Learned estimates of DFT results for materials that may not exist (not first-principles results):

formula & method & remark & result \\
\hline
Al0.1875Ga0.8125As/GaAs0.8125P0.1875 on GaAs(110) & ML-HSE06+SOC & this method failed a lab check & conduction band offset ΔE_c (positive if lower in Al0.1875Ga0.8125As) -0.1 eV \\
Al0.9375Ga0.0625Sb/In0.4375Al0.1875Ga0.375As0.4375Sb0.5625 on GaSb(110) & ML-HSE06+SOC & this method failed a lab check & conduction band offset ΔE_c (positive if lower in Al0.9375Ga0.0625Sb) -0.8 eV \\
ZnSe/MgS1−xSex (x = 0.6875) interface, pseudomorphic on GaAs(110) & ML-HSE06+SOC & this method failed a lab check & conduction band offset ΔE_c (positive if lower in ZnSe) 0.5 eV \\
InAs/AlAs1−xSbx (x = 0.75) interface, pseudomorphic on MgSe0.25Te0.75(110) & ML-HSE06+SOC & this method failed a lab check & conduction band offset ΔE_c (positive if lower in InAs) 1.4 eV \\
Si1−xGex (x = 0.9375)/Si interface, pseudomorphic on Si0.28125Ge0.71875(001) & ML-HSE06+SOC & this method failed a lab check & conduction band offset ΔE_c (positive if lower in Si0.0625Ge0.9375) -0.7 eV \\
Al0.3125Ga0.6875Sb/In0.5625Al0.4375As on AlAs0.0625Sb0.9375(001) & ML-HSE06+SOC & this method failed a lab check & conduction band offset ΔE_c (positive if lower in Al0.3125Ga0.6875Sb) -0.6 eV \\
In0.75Al0.0625Ga0.1875As/InxAl1−xAs (x = 0.625) interface, pseudomorphic on AlAs0.5Sb0.5(001) & ML-HSE06+SOC & this method failed a lab check & conduction band offset ΔE_c (positive if lower in In0.75Al0.0625Ga0.1875As) 0.4 eV \\
InxGa1−xAs (x = 0.5625)/AlxGa1−xP (x = 0.9375) interface, pseudomorphic on InP(110) & ML-HSE06+SOC & this method failed a lab check & conduction band offset ΔE_c (positive if lower in In0.5625Ga0.4375As) 0.3 eV \\
AlxGa1−xP (x = 0.1875)/Ge interface, pseudomorphic on InP(001) & ML-HSE06+SOC & this method failed a lab check & conduction band offset ΔE_c (positive if lower in Al0.1875Ga0.8125P) -0.2 eV \\
In0.0625Al0.875Ga0.0625N/In0.3125Al0.5Ga0.1875N on GaN(0001) & ML-HSE06+SOC & this method failed a lab check & conduction band offset ΔE_c (positive if lower in In0.0625Al0.875Ga0.0625N) -1.3 eV \\
Al0.5625Ga0.4375As0.9375Sb0.0625/ZnS0.625Se0.375 on AlAs(001) & ML-HSE06+SOC & this method failed a lab check & conduction band offset ΔE_c (positive if lower in Al0.5625Ga0.4375As0.9375Sb0.0625) -0.3 eV \\
In0.625Al0.375As0.0625P0.9375/Ge interface, pseudomorphic on GaAs(001) & ML-HSE06+SOC & this method failed a lab check & conduction band offset ΔE_c (positive if lower in In0.625Al0.375As0.0625P0.9375) -0.3 eV \\